Estimates, from a fitted model

For each compound: ML-estimated band gap [eV]; ML-estimated atomic volume [Å³]; ML-estimated Debye temperature [kelvin]
WS0.58Te1.42: 0.84 23 181
Hf0.97Co0.03S2: 2.01 22 230
Cs0.97Rb0.03AgCl2: 4.08 30 137
Sn8Sb2Se13: 0.84 27 179
K2La2AlCrS7: 2.18 25 265
MgGeP2: 2.08 22 400
H4Cu0.4Ni0.6Br2O8: 2.98 11.6 294
CaZn3SnSb4: 0.42 27 226
W2IrO8: 1.57 13.5 326
KSN2F: 4.06 18.3 219
KGaP2Se7: 2.36 27 173
Fe6Al32Se21: 1.14 19.4 329
monoclinic RbScV2O7 [P21/c]: 2.86 16.1 366
Ag8WSe4S3: 1.08 22 147
PbTe0.3Sb0.3Se0.35S0.05: 0.15 31 165
Fe(CoS2)3: 0.27 15.1 419
Rb2PtI3Cl3: 1.49 33 131
CsKYbFeO4: 2.91 17.2 293
Tb0.66Lu0.34VO4: 3.56 13.4 410
ZrS1.6O0.4: 2.22 19.8 318
Bi2CoTiO6: 1.97 12.7 320
Cs4Pt0.11Nb10.89O30: 3.43 15.6 362
CuGa0.33In0.67S2: 1.72 20 293
cubic AgTl0.7Sb0.3Se2 [Fm-3m]: 0.87 26 141